Surrogate-model predictions

Crystal  Method  Remark  Result
Fmmm Cs2P3(001) covered by P-62m Pd2Ge(10-10)  ML-estimated r2SCAN+rVV10  this method failed a lab check: work of separation  work per unit area to separate the interface into two free surfaces 0.56 J/m^2
F-43m AlP(100) covered by Amm2 KNbO3(100)  ML-estimated r2SCAN+rVV10  -  work per unit area to separate the interface into two free surfaces 1.13 J/m^2
Pm-3m TlCl(100) covered by Fm-3m Cu(111)  ML-estimated r2SCAN+rVV10  this method failed a lab check: work of separation  work per unit area to separate the interface into two free surfaces 0.59 J/m^2
P6_3/mmc Ti(10-11) covered by Fm-3m Al(110)  ML-estimated r2SCAN+rVV10  -  work per unit area to separate the interface into two free surfaces 3.66 J/m^2
P6_3/mmc WS2(0001) covered by P6_3/mmc TaS2(0001)  ML-estimated r2SCAN+rVV10  this method failed a lab check: work of separation  work per unit area to separate the interface into two free surfaces 0.39 J/m^2
Fm-3m Al(111) covered by Fd-3m ScNi2(111)  ML-estimated r2SCAN+rVV10  -  work per unit area to separate the interface into two free surfaces 4.4 J/m^2
R-3m LiCoO2(0001) covered by P6_3/mmc WS2(0001)  ML-estimated r2SCAN+rVV10  -  work per unit area to separate the interface into two free surfaces 0.47 J/m^2
Nb(110) on CdF2(111) (fluorite structure)  ML-estimated r2SCAN+rVV10  this method failed a lab check: a work of adhesion's change between two substrates  reversible work per unit area to separate the interface into two free surfaces 1.98 J/m^2
R-3c Fe2O3(01-12) covered by F-43m BP(110)  ML-estimated r2SCAN+rVV10  -  work per unit area to separate the interface into two free surfaces 1.59 J/m^2
Ir(111)/Al-terminated Ti2AlN(0001) stack  ML-estimated r2SCAN+rVV10  this method has passed no lab check, and failed one on pairs that react  reversible work per unit area to separate the interface into two free surfaces 4.81 J/m^2
Im-3m Nb(100) covered by Pm-3m MgPd(110)  ML-estimated r2SCAN+rVV10  -  work per unit area to separate the interface into two free surfaces 2.92 J/m^2